Learned estimates of DFT results for known or invented materials

When LaMg₉Si₂ (I4₁/amd, #141) is calculated with ML-r²SCAN, the mean interband ε″ (800–2500 nm) is 56.
We ran ML-r²SCAN on TiRuCu₅ (P4/mmm, #123) and found that its mean interband ε″ (800–2500 nm) is 37.
When NaLaRu₃OsAs₄ (C2/m, #12) is calculated with ML-r²SCAN, the mean interband ε″ (800–2500 nm) is 20.
We ran ML-r²SCAN on Sr₂AlZn₂ (Immm, #71) and found that its mean interband ε″ (800–2500 nm) is 30.
When Ti₄MnCoIrPd₄ (R-3m, #166) is calculated with ML-r²SCAN, the mean interband ε″ (800–2500 nm) is 37.
When AlAs₃N₂ (Fm-3m, #225) is calculated with ML-r²SCAN, the mean interband ε″ (800–2500 nm) is 15.
When Ca₂Ni₄PtGe₃ (P-4m2, #115) is calculated with ML-r²SCAN, the mean interband ε″ (800–2500 nm) is 34.
We ran ML-r²SCAN on TiVMoCr (P4mm, #99) and found that its mean interband ε″ (800–2500 nm) is 47.
When DyZnPt (Pnma, #62) is calculated with ML-r²SCAN, the mean interband ε″ (800–2500 nm) is 41.
When Zr₅Al₃N (P6₃/mcm, #193) is calculated with ML-r²SCAN, the mean interband ε″ (800–2500 nm) is 30.
We ran ML-r²SCAN on SrHoSi₃ (Cmcm, #63) and found that its mean interband ε″ (800–2500 nm) is 34.
When SrAs₂ (Pnma, #62) is calculated with ML-r2SCAN+rVV10, the mean interband ε″ (800–2500 nm) is 6.
When Ce₃Al₁₃ZnPt (P-1, #2) is calculated with ML-r²SCAN, the mean interband ε″ (800–2500 nm) is 47.
We ran ML-r²SCAN on Cu₂Ni₃Sn₈As₁₂Pd₁₀ (C2/m, #12) and found that its mean interband ε″ (800–2500 nm) is 47.
When Zr2AlSi (Amm2) is calculated with ML-r²SCAN, the mean interband ε″ (800–2500 nm) is 21.
We ran ML-r²SCAN on Y3In2Ge3 (Cmcm) and found that its mean interband ε″ (800–2500 nm) is 37.
We ran ML-r²SCAN on La2Au7Bi (P-4m2) and found that its mean interband ε″ (800–2500 nm) is 42.
We ran ML-r2SCAN+rVV10 on Ba₃BeTe₂S₃ (P6₃/mcm, #193) and found that its mean interband ε″ (800–2500 nm) is 2.
When Ta₃Si₂ (P4/mbm, #127) is calculated with ML-r²SCAN, the mean interband ε″ (800–2500 nm) is 40.
We ran ML-r²SCAN on Mg₂MnAl₃ (R-3m, #166) and found that its mean interband ε″ (800–2500 nm) is 56.
We ran ML-r²SCAN on CdTa₃S₆ (P6₃/mcm, #193) and found that its mean interband ε″ (800–2500 nm) is 2.
We ran ML-r²SCAN on Cu₈Ge (Cmcm, #63) and found that its mean interband ε″ (800–2500 nm) is 42.
We ran ML-r²SCAN on HfTi₂C₂ (C2/c, #15) and found that its mean interband ε″ (800–2500 nm) is 23.
We ran ML-r²SCAN on Mg₆Ga₂SiAg₁₀Pt₅ (Pbam, #55) and found that its mean interband ε″ (800–2500 nm) is 42.
When CaNi₄SbRh₂ (I4/m, #87) is calculated with ML-r²SCAN, the mean interband ε″ (800–2500 nm) is 48.
When LiMn₂As (P-4m2, #115) is calculated with ML-r²SCAN, the mean interband ε″ (800–2500 nm) is 16.
We ran ML-r²SCAN on AuAl₄ (Pa-3, #205) and found that its mean interband ε″ (800–2500 nm) is 63.
We ran ML-r²SCAN on BaPd3PtB (P6/mmm) and found that its mean interband ε″ (800–2500 nm) is 26.
We ran ML-r²SCAN on Zr₂₅In₂Si₁₅B₃ (R3m, #160) and found that its mean interband ε″ (800–2500 nm) is 31.
When SrZrPt2 (P4/mmm) is calculated with ML-r²SCAN, the mean interband ε″ (800–2500 nm) is 26.
We ran ML-r2SCAN+U on PdMn₂O₄ (I4₁/amd, #141) and found that its mean interband ε″ (800–2500 nm) is 7.
We ran ML-r²SCAN on Ca₂Ga₃Ge (P3m1, #156) and found that its mean interband ε″ (800–2500 nm) is 11.